Estimates for ideal, clean interfaces

crystal & functional & remark & work of separation [J/m²] \\
\hline
tetragonal ZrSiS (001) grown on rock-salt NaI (100) & estimated r2SCAN+rVV10 & this method failed a lab check: work of separation & 0.22 \\
cubic NbC (100) grown on orthorhombic BiF$_{3}$ (010) & estimated r2SCAN+rVV10 & this method failed a lab check: work of separation & 0.79 \\